ML-r2SCAN predicts that Nb₃Mn₃AsC₃ (P4/nmm, no. 129) has a shear modulus of 101 GPa.
ML-r2SCAN gives Ni₃Co (P4₂/mcm, no. 132) a shear modulus of 103 GPa.
ML-r2SCAN+rVV10 gives SnGe₂O₆ (C2/c, no. 15) a shear modulus of 46.0 GPa.
ML-r2SCAN gives Zn₂PtBaGe (I4mm, no. 107) a shear modulus of 27.7 GPa.
ML-r2SCAN predicts that Mg7Ga3Sb3S7 (Pmm2) has a shear modulus of 25.9 GPa.
ML-r2SCAN predicts that Bi₃₃AlIn₃₄O (P1, no. 1) has a shear modulus of 13.1 GPa.
ML-r2SCAN predicts that W₂Bi₂SnNb₁₂Ta (P3m1, no. 156) has a shear modulus of 71 GPa.
ML-r2SCAN predicts that Zn₂Au₄CuMg (R3̄m, no. 166) has a shear modulus of 23.5 GPa.
ML-r2SCAN+rVV10 gives Bi₂Ba₆AsSb (Pmma, no. 51) a shear modulus of 12.2 GPa.
ML-r2SCAN+rVV10 gives GaPSe₄ (I4̄, no. 82) a shear modulus of 17.2 GPa.
ML-r2SCAN+U predicts that LiCrB2O4(OTl)2 (C2/c) has a shear modulus of 24.0 GPa.
ML-r2SCAN predicts that In₂AgBa₈ (C2/m, no. 12) has a shear modulus of 7.6 GPa.
ML-r2SCAN gives Gd₈C₃N (R3̄m, no. 166) a shear modulus of 30.9 GPa.
ML-r2SCAN+rVV10 gives BaMg3ZnTe5 (P213) a shear modulus of 14.1 GPa.
ML-r2SCAN gives Nb₃Y₂CaS₇ (P3̄m1, no. 164) a shear modulus of 52 GPa.
ML-r2SCAN predicts that SrMn (Cmcm) has a shear modulus of 13.4 GPa.
ML-r2SCAN predicts that Bi₃Rb₂In₂K₃F₂₀ (P1, no. 1) has a shear modulus of 16.1 GPa.
ML-r2SCAN gives Ca3Ga2Al3 (P63/mmc) a shear modulus of 36.5 GPa.
ML-r2SCAN+rVV10 predicts that Ta₆CeTe₈ (P3̄m1, no. 164) has a shear modulus of 51 GPa.
ML-r2SCAN+rVV10 predicts that Ga₃AsTe₂Se (Pmm2, no. 25) has a shear modulus of 26.3 GPa.
ML-r2SCAN+D4 gives Cu5S4 (R3m) a shear modulus of 26.2 GPa.
ML-r2SCAN predicts that Ni₃Cu₆Te₂O₂₀ (Ia3̄, no. 206) has a shear modulus of 79 GPa.
ML-r2SCAN gives PdCrTi₂ (Fm3̄m, no. 225) a shear modulus of 68 GPa.
ML-r2SCAN predicts that GeRuO₃ (P3̄m1, no. 164) has a shear modulus of 56 GPa.